Surrogate-model predictions

SrZn₂As₂(0001) [P3̄m1]/Rb₂S₃(100) [Cmc2₁] interface by ML-predicted r2SCAN+rVV10 -> work of separation 0.5 J/m²
Pm-3n V3Ge(100) on I41/amd LuVO4(110) by ML-predicted r2SCAN+rVV10 (remark: this method failed a lab check: work of separation) -> work of separation 2 J/m²
MoGe₂(001) [Pnma]/Cu(100) [Fm3̄m] interface by ML-predicted r2SCAN+rVV10 -> work of separation 3 J/m²
ZrGe(001) [Pnma]/AgAlSe₂(101) [I4̄2d] interface by ML-predicted r2SCAN+rVV10 (remark: this method failed a lab check: work of separation) -> work of separation 1.16 J/m²
Sn(100) [I4₁/amd]/TiAl(101) [P4/mmm] interface by ML-predicted r2SCAN+rVV10 -> work of separation 2.19 J/m²
LiZnP(110) [F4̄3m]/BaMoO₄(001) [I4₁/a] interface by ML-predicted r2SCAN+rVV10 -> work of separation 0.79 J/m²
Cu(110) [Fm3̄m]/Pd(111) [Fm3̄m] interface by ML-predicted r2SCAN+rVV10 -> work of separation 3.54 J/m²
Pc Ag2ZnSiS4(010) on R-3 YI3(0001) by ML-predicted r2SCAN+rVV10 -> work of separation 0.25 J/m²
Ba₃As₁₄(010) [P2₁/c]/HgCdO₂(100) [C2/m] interface by ML-predicted r2SCAN+rVV10 -> work of separation 0.54 J/m²
V₃Ge(100) [Pm3̄n]/Mo₃Ga(100) [Pm3̄n] interface by ML-predicted r2SCAN+rVV10 -> work of separation 5.05 J/m²
W(110) [Im3̄m]/TiSb₂(110) [I4/mcm] interface by ML-predicted r2SCAN+rVV10 -> work of separation 3.53 J/m²
Mo₃Te₄(101̄1) [R3̄]/CoSn(202̄1) [P6/mmm] interface by ML-predicted r2SCAN+rVV10 -> work of separation 1.08 J/m²
CoSn₂(100) [I4/mcm]/Ta₂Ni(101) [I4/mcm] interface by ML-predicted r2SCAN+rVV10 -> work of separation 3.39 J/m²
ScTe(101̄0) [P6₃/mmc]/Pt(110) [Fm3̄m] interface by ML-predicted r2SCAN+rVV10 -> work of separation 2.69 J/m²
Pnma TiB(001) on P63mc AlN(0001)A by ML-predicted r2SCAN+rVV10 (remark: this method failed a lab check: work of separation) -> work of separation 3.32 J/m²
Hf₂Si(101) [I4/mcm]/RbTbSe₂(101̄1) [R3̄m] interface by ML-predicted r2SCAN+rVV10 (remark: this method failed a lab check: work of separation) -> work of separation 1.05 J/m²
YRh₂(111) [Fd3̄m]/MgTiO₃(0001) [R3̄] interface by ML-predicted r2SCAN+rVV10 (remark: this method failed a lab check: work of separation) -> work of separation 2.53 J/m²
BaTiO₃(010) [Amm2]/AgBr(100) [Fm3̄m] interface by ML-predicted r2SCAN+rVV10 -> work of separation 0.56 J/m²
NdPt₂(111) [Fd3̄m]/AlTi₄N₃(0001) [P6₃/mmc] interface by ML-predicted r2SCAN+rVV10 -> work of separation 3.84 J/m²
BaTiO₃(100) [P4mm]/RuTe₂(100) [Pa3̄] interface by ML-predicted r2SCAN+rVV10 -> work of separation 0.53 J/m²
P63/mcm Sc5Si3(0001) on Pmn21 Cu2CdSiSe4(010) by ML-predicted r2SCAN+rVV10 (remark: this method failed a lab check: work of separation) -> work of separation 2.13 J/m²
Nd₂O₂Se(0001) [P3̄m1]/RuAl₂(001) [Fddd] interface by ML-predicted r2SCAN+rVV10 -> work of separation 1.27 J/m²
Sn(100)/corundum-type In₂O₃(0001) by ML-predicted r2SCAN+rVV10 (remark: this method failed a lab check: a work of adhesion's change between two substrates) -> work of separation 1.35 J/m²
AlP(110) [F4̄3m]/Ca₃WO₆(001) [P2₁/c] interface by ML-predicted r2SCAN+rVV10 -> work of separation 1.67 J/m²
Fm-3m ZrN(100) on Pm-3m BaSnO3(100) by ML-predicted r2SCAN+rVV10 (remark: this method failed a lab check: work of separation) -> work of separation 2.62 J/m²
IrSb₃(110) [Im3̄]/CaF₂(110) [Fm3̄m] interface by ML-predicted r2SCAN+rVV10 -> work of separation 0.49 J/m²
Nb₅Si₃(101) [I4/mcm]/Hf₃Si₂(110) [P4/mbm] interface by ML-predicted r2SCAN+rVV10 -> work of separation 4.53 J/m²
IrO₂(101) [P4₂/mnm]/InGaN₂(010) [Pmc2₁] [wurtzite (10-10)] interface by ML-predicted r2SCAN+rVV10 (remark: this method failed a lab check: work of separation) -> work of separation 1.73 J/m²
R-3m B6P(10-11) on P-1 Mg2V2O7(001) by ML-predicted r2SCAN+rVV10 -> work of separation 2.11 J/m²
Pm-3m LuPd(110) on I-43m Li3NbO4(110) by ML-predicted r2SCAN+rVV10 (remark: this method failed a lab check: work of separation) -> work of separation 1.2 J/m²
ZrTe₅(010) [Cmcm]/RbHoS₂(112̄0) [R3̄m] interface by ML-predicted r2SCAN+rVV10 (remark: this method failed a lab check: work of separation) -> work of separation 0.3 J/m²
Pnma SrNbO3(010) on P4/mmm FePt(001) by ML-predicted r2SCAN+rVV10 -> work of separation 3.03 J/m²